Read every value below as a machine-learned estimate of what the stated method would give, not as a calculation or measurement. Some random noise has been added.

When an interface between Hf2Ga3 (relaxed from COD 1522706) and Ge(111) containing the Mo_i defect (remark: an idealized interface) is treated with ML-estimated r2SCAN, the dopant segregation energy (positive if the dopant prefers the semiconductor interior to every interface site) is about -2.6 eV.
As for a single Pd interstitial where amorphous PrYO3 meets Ge(001) (remark: an idealized interface; a learned potential made the glass), the dopant segregation energy with ML-estimated r2SCAN comes out at -0.8 eV.
ML-estimated r2SCAN predicts the interface segregation energy for one vanadium atom in an interstitial position at the boundary between Ge(111) and a film of CoSi2 (remark: an idealized interface) to be about -3.25 eV.
As for a single Au interstitial at the buried interface of YSi-covered Ge(110) (remark: an idealized interface), the best-site segregation energy with ML-estimated r2SCAN comes out at about -2.42 eV.
ML-estimated r2SCAN interfacial segregation energy (energy at the preferred interface site, taking the semiconductor interior as zero) for an interface between In and SiGe(001) containing a single Ti interstitial (remark: an idealized interface): -1.62 eV.
For N occupying one Ge site in the interfacial region of GdSi2 (ThSi2 type)/Ge(111) (remark: an idealized interface), the segregation energy per atom (most stable interface position minus a position inside the semiconductor) expected from ML-estimated r2SCAN is -3.6 eV.
Note that the ML-estimated r2SCAN dopant segregation energy (best interface site relative to the semiconductor interior, negative if the interface is preferred) for a single Pt interstitial at the Nb3Ga2/Si(110) interface (remark: an idealized interface) is -2.8 eV.
The ML-estimated r2SCAN data give the segregation energy (minimum dopant energy over interface sites minus its energy within the semiconductor) for interstitial Nb at the buried interface of Ni3Sb (relaxed from COD 1537947)-covered Si(111) (remark: an idealized interface) as -1.77 eV.
In this work, the segregation energy (minimum dopant energy over interface sites minus its energy within the semiconductor) for interstitial Li at the interface between In and Ge(110) (remark: an idealized interface) at the ML-estimated r2SCAN level is about -0.06 eV.
According to ML-estimated r2SCAN, the segregation energy (final minus initial energy as the dopant leaves the semiconductor interior for the best interface site) for the S_Ge substitutional defect at the interface between Gd3Si5 and Ge(111) (remark: an idealized interface) equals -3.3 eV.
The ML-estimated r2SCAN best-site segregation energy (interface minus semiconductor interior) for one Ge atom in place of a host Si atom in the interfacial region of amorphous Sc0.8Y0.2O1.5/Si(001) (remark: an idealized interface; a learned potential made the glass) is about 0.0 eV.
The ML-estimated r2SCAN data give the interfacial segregation energy for the Pt interstitial placed at the W-on-Si(111) interface (remark: an idealized interface) as -2.15 eV.
At the ML-estimated r2SCAN level, the interface segregation energy (referenced to the dopant inside the semiconductor, negative if the best interface site attracts it) for P at a site normally held by Si placed at the Y-on-Si(111) interface (remark: an idealized interface) is -3.0 eV.
ML-estimated r2SCAN | a single Mn interstitial at the interface that SiGe(001) forms with Ti3Cu4 (remark: an idealized interface) | interface segregation energy (referenced to the dopant inside the semiconductor, negative if the best interface site attracts it) | -2.21 eV
Within ML-estimated r2SCAN, the interfacial segregation energy for the TiN (rock salt)/Si(111) heterointerface hosting the S_Si substitutional defect (remark: an idealized interface) comes to about -3.0 eV.
Using ML-estimated r2SCAN, we find that the segregation energy per dopant atom for Y3Si5 on Ge(110) with the Au_i defect at the interface (remark: an idealized interface) is -3.2 eV.
ML-estimated r2SCAN predicts the interfacial segregation energy for an extra Fe atom between lattice sites at the interface between WSi2 and Ge(110) (remark: an idealized interface) to be -3.2 eV.
ML-estimated r2SCAN puts the best-site segregation energy for an interface between HfW2 (relaxed from COD 1538989) and Si(110) containing the Ge-on-Si substitution (remark: an idealized interface) at -0.1 eV.
